Surrogate-model predictions

1. monoclinic hafnium dioxide [P21/c], B–Be complex (B_Hf–Be_i): estimated HSE06 association energy (B_Hf× + Be_i•• → (B_Hf–Be_i)••, energy cost of separating the pair) 1.48 eV
2. beta-gallia, Fe–Y complex (FeGa–YGa): ML-estimated HSE06 association energy (neutral defects, energy cost of separating the pair) 0.06 eV
3. wurtzite aluminium nitride [P63mc], As–Ge complex (AsAl–GeAl): estimated HSE06 association energy (As_Al′′ + Ge_Al′ → (As_Al–Ge_Al)′′′, energy cost of separating the pair) 0.3 eV
4. wurtzite gallium mononitride [P63mc], C–K complex (C_N–K_i): surrogate HSE06 association energy (neutral defects, energy cost of separating the pair) 3.08 eV
5. B4 zinc monoxide, Be–Se complex (BeZn–SeO): ML-estimated HSE06 association energy (n-type limit, E_F = E_c, energy cost of separating the pair) 0.39 eV
6. α-quartz silicon(IV) oxide [P3221], C–Ga complex (CSi–GaO): estimated HSE06 association energy (C_Si× + Ga_O′ → (C_Si–Ga_O)′, energy cost of separating the pair) 2.19 eV
7. InGaZnO4 [P2/m], Al on Zn's site next to Zr on In's site, an ordered alloy: surrogate HSE06 association energy (p-type limit, E_F = E_v, energy cost of separating the pair) -0.21 eV
8. zincblende gallium monoarsenide [F-43m], Mg–P complex (MgGa–PAs): surrogate HSE06 association energy (p-type limit, E_F = E_v, energy cost of separating the pair) 0.19 eV